ML estimates for materials that may not exist.

- orthorhombic F11SnZr2 (Ibam, No. 72): ML-r²SCAN shifted to the HSE06 gap efficiency of an ideal solar cell 0.5 μm thick by direct absorption 12 %
- SrMnF4 (R-3m): ML-r²SCAN+U+rVV10 shifted to the HSE06 gap efficiency of an ideal solar cell 0.5 μm thick by direct absorption 0 %